| Compound | Symmetry | Functional | Remark | Result |
|---|---|---|---|---|
| Ba3Cu3Si2Ge4 | R-3m | ML-r2SCAN | - | reflectance at the local minimum of the reflection spectrum 38.3 % |
| As4 Mn6 Th1 | Pn-3m, cubic | ML-r2SCAN | - | reflectance dip wavelength 459 nm |
| Gd2 O6 Sn1 Sr1 | Pmmn, orthorhombic | ML-r2SCAN | - | predicted derivative of the band gap with respect to ln V -6.40 eV |
| Zn15Se85 glass | - | ML-r2SCAN+rVV10 | a learned potential made the glass | mean coordination number 2.5 |
| Ni3 O8 Sr2 | P63mc, hexagonal | ML-r2SCAN+U shifted to the HSE06 gap | - | refractive index at 589 nm for light polarized along c 2.67 |
| Y2Hf4Al2TeRh9 | P-3m1 | ML-r2SCAN | - | imaginary part of the interband dielectric function at 1 eV 31.4 |
| Mg4Ir7P6 | Im-3m | ML-r2SCAN | - | elastic modulus c11 317 GPa |
| Sr2Ta2O7(010) grown on BAlN2(110) (Pmc21) [wurtzite (10-10)] | - | ML-r2SCAN+rVV10 with HSE06 band edges | - | conduction band lineup (Sr2Ta2O7 measured from BAlN2) -3.47 eV |
| Rh5 Te2 Zn1 | P4/mmm, tetragonal | ML-r2SCAN | - | elastic modulus c11 205 GPa |
| In2 Mg8 Si1 | Immm, orthorhombic | ML-r2SCAN | - | imaginary part of the interband dielectric function at 1.5 eV 48.6 |
| As1 Cu2 Se3 | Cmc21, orthorhombic | ML-r2SCAN | - | lightness (L*) 61.6 |
| Cu1 Ge4 O12 Tb2 | P-1, triclinic | ML-HSE06 | - | electronic polarisability 25.9 Å³ per formula unit |